Machine-learning estimates (not simulated directly):

Q: What does ML-r2SCAN+rVV10 with HSE06 band edges give for P63/mmc Ta2GaC(0001) on P-3m1 BaMg2As2(0001), fit 2 (remark: this method failed a lab check)?
A: The Schottky barrier Φ$_{n}$ is 0.1 eV.

Task: estimate the ML-r2SCAN+rVV10 with HSE06 band edges result for Pb(111) on La2SiO5(−101) (X1 oxyorthosilicate structure).
Answer: Schottky barrier Φ$_{n}$ 2.8 eV

Q: What does ML-r²SCAN give for crystalline Ti$_{3}$Hf in contact with Al$_{2}$O$_{3}$, interfacial oxygen 2 nm⁻² (remark: a learned potential made the glass; this method failed a lab check)?
A: The gate electrode EWF is 3.6 eV.

Task: estimate the ML-LDA result for the (10-10) surface of Hf4C2AsTe (space group P-6m2).
Answer: surface energy σ 1.7 J/m^2

Q: What does an ML model of the study of adsorption in HSE06 (starting from r2SCAN's structures) give for the LiMnTe$_{2}$(102) surface (space group I$\bar{4}$2d, #122)?
A: The NH$_{3}$ adsorption energy (HSE06) is -0.9 eV.

Q: What does ML-r2SCAN+rVV10 with HSE06 band edges give for W(110) on ZnO(10−10) (wurtzite structure)?
A: The Schottky barrier Φ$_{n}$ is -0.2 eV.

Q: What does ML-r2SCAN+rVV10 give for amorphous Mg61Ni39 oxynitride with 29% N (remark: a learned potential made the glass)?
A: The energy of formation ΔE$_{f}$ is -1.7 eV/atom.

Q: What does ML-r²SCAN give for SmRu$_{3}$Ge$_{3}$ (space group I4/mmm, #139)?
A: The ΔH$_{f}$ is -0.6 eV/atom.

Q: What does ML-r²SCAN give for the Hf$_{5}$Ge$_{3}$–β-Ga$_{2}$O$_{3}$($\bar{2}$01) interface?
A: The interfacial energy is -3.1 J/m^2.

Q: What does ML-r2SCAN+U give for BaMnIrO$_{6}$ (space group P312, #149)?
A: The ΔH$_{f}$ is -1.8 eV/atom.

Q: What does ML-HSE06 give for Li$_{3}$RuO$_{6}$ (space group P2$_{1}$/c, #14)?
A: The electronic part of the relative permittivity (ε$_{el}$) is 7.2.

Q: What does ML-r2SCAN+rVV10 with HSE06 band edges give for antisite Na on the K sublattice in KNaTe (space group Pnma, #62) (in the growth that favours it most) (remark: further charges may be stable)?
A: The energy of defect formation with the Fermi level at the gap centre is 0.1 eV.

Task: estimate the ML-r²SCAN result for the interchange of one Cu atom and one In atom in CuInO(SbO$_{4}$) (space group Pnma, #62) (charge: 0).
Answer: ΔE for site exchange of a nearby atom pair 1.1 eV

Task: estimate the ML-r2SCAN with hybrid band edges result for amorphous Tm2S3 on 4H-SiC (remark: a learned potential made the glass; this method failed a lab check; 4f levels left out).
Answer: CBO (insulator relative to the semiconductor) -0.1 eV

Task: estimate the ML-r²SCAN result for CuWNiB glass (atomic ratio Cu:W:Ni:B = 44:14:6:36) (remark: a learned potential made the glass).
Answer: ρ 9.9 g/cm^3

Task: estimate the ML-r2SCAN+rVV10 with HSE06 band edges result for the Cd(0001)/MgF$_{2}$(101) interface.
Answer: Schottky barrier Φ$_{n}$ 2.6 eV